# Machine-learning estimates for known or invented materials

A neutral vacancy on the O sublattice in monoclinic Tl2UO2(TeO3)2 (P21/c) (O-rich) was studied in ML-DFT (r2SCAN), where its formation energy equals 2.5 eV. Within ML-DFT (r2SCAN), a neutral vacancy on the Ir sublattice in tetragonal Ir2VSn (I4/mmm) (Ir-rich) is found to have a formation energy of 1.3 eV. Within ML-DFT (r2SCAN), a neutral vacancy on the Ca sublattice in monoclinic Ca4RhPd3 (C2/m) (Ca-rich) is found to have a formation energy of 2.5 eV. A neutral vacancy on the Sb sublattice in monoclinic ScPSb (P21/c) (Sb-rich) was studied in ML-DFT (r2SCAN), where its formation energy equals 1.1 eV. Within ML-DFT (r2SCAN), a neutral vacancy on the Ba sublattice in tetragonal BaGeN2 (I-42d) (Ba-rich) is found to have a formation energy of 5.6 eV. A neutral vacancy on the Te sublattice in monoclinic Ra2CoTeO6 (P21/c) (Te-rich) was studied in ML-r2SCAN+U, where its formation energy equals 8.8 eV. Within ML-DFT (r2SCAN), a neutral vacancy on the O sublattice in monoclinic Cs2La4O4Te3 (P21/m) (O-rich) is found to have a formation energy of 6.7 eV. A neutral vacancy on the Pt sublattice in orthorhombic YPt3 (Pbcm) (Pt-rich) was studied in ML-DFT (r2SCAN), where its formation energy equals 1.0 eV. A neutral vacancy on the Hf sublattice in triclinic Hf3SnGe2O11 (P1) (Hf-rich) was studied in ML-DFT (r2SCAN), where its formation energy equals 11.1 eV. Within ML-DFT (r2SCAN), a neutral vacancy on the Te sublattice in cubic TeRh3B (Pm-3m) (Te-rich) is found to have a formation energy of 0.8 eV. A neutral vacancy on the O sublattice in orthorhombic Ba2FeIrO6 (Fmmm) (O-rich) was studied in ML-r2SCAN+U, where its formation energy equals 2.8 eV. Within ML-r2SCAN+rVV10, a neutral Hg vacancy in Sr2HgSbAs (Cmc21) (Hg-rich) is found to have a formation energy of 1.1 eV. A neutral vacancy on the Te sublattice in rhombohedral Y6TeO12 (R-3) (Te-rich) was studied in ML-DFT (r2SCAN), where its formation energy equals 11.7 eV. Within ML-DFT (r2SCAN), a neutral vacancy on the O sublattice in orthorhombic SmNbBiO4 (Cmcm) (O-rich) is found to have a formation energy of 4.9 eV. A neutral vacancy on the O sublattice in tetragonal Sr2CrWO8 (I-4) (O-rich) was studied in ML-DFT (r2SCAN), where its formation energy equals 3.8 eV. Within ML-DFT (r2SCAN), a neutral Sn vacancy in Ca5Mn4Si4Sn2 (P3m1) (Sn-rich) is found to have a formation energy of 2.1 eV.